# Learned estimates of DFT results for real and hypothetical materials (not first-principles results)

Task: estimate the ML-GW (G0W0 from r2SCAN) result for Ga₈Sn₃Te₁₇ (P4).
Answer: predicted electronic band gap 1.46 eV

Task: estimate the ML-hybrid DFT (HSE06) result for Cu23PtSe24 (P-1).
Answer: predicted electronic band gap 0.00 eV

Task: estimate the ML-hybrid DFT (HSE06) result for UHSeN (R3m).
Answer: predicted electronic band gap 1.44 eV

Task: estimate the ML-hybrid DFT (HSE06) result for P₅O₈ (F4̄3m).
Answer: predicted electronic band gap 1.61 eV

Q: What does ML-hybrid DFT (HSE06) give for ordered Ba₄BeGe₀.₅Sn₂.₅B₂O₁₄ (P1)?
A: The predicted electronic band gap is 4.33 eV.

Task: estimate the ML-DD-r2SCANH with spin-orbit coupling result for Ba₂Cu₂Mg₂S₅ (C2/m).
Answer: predicted electronic band gap 2.63 eV

Q: What does ML-DD-r2SCANH with spin-orbit coupling give for Ba₂Li₂Ta₄Ti₂CO₁₉ (Cm)?
A: The predicted electronic band gap is 4.83 eV.

Task: estimate the ML-DD-RSH-CAM with spin-orbit coupling result for Sr₃CuSb₂O₉ (C2/m).
Answer: predicted electronic band gap 3.84 eV

Task: estimate the ML-hybrid DFT (HSE06) result for RbUMnVO8 (P-1).
Answer: predicted electronic band gap 3.23 eV

Task: estimate the ML-hybrid DFT (HSE06) result for Cu₄BeY₂S₇ (Cc).
Answer: predicted electronic band gap 1.32 eV

Q: What does ML-DD-r2SCANH give for Ac₃SmAg₄S₈ (C2/c) (remark: 4f levels left out)?
A: The predicted electronic band gap is 2.85 eV.

Q: What does an ML model of an optimally tuned hybrid with spin-orbit coupling give for Bi₂Ti₃O₉ (Cc)?
A: The predicted electronic band gap is 3.70 eV.